Within ML-DFT-r2SCAN, Pd2Mn2C3 [C2/m] is found to have a cohesive energy per atom of 5.22 eV/atom.